Estimates for ideal, clean interfaces

## film of Ti (10-11) on BAsO4 (100)
ML-r2SCAN+rVV10 results
remark: this method failed a lab check: work of separation
work of separation: 5 J/m²